Surrogate-model predictions

silicon, complex of the Mn interstitial and a single Si vacancy at nearest-neighbour separation / ML-predicted HSE06 (remark: shallow levels aren't counted) / 0/-1 thermodynamic level (from VBM) 0.89 eV
monoclinic HfO2, nearest-neighbor pair of Sn replacing a Hf atom and substitutional Se on the O sublattice / ML-estimated HSE06 (remark: shallow levels aren't counted) / thermodynamic charge transition level (+4/+2) from the valence band 1.21 eV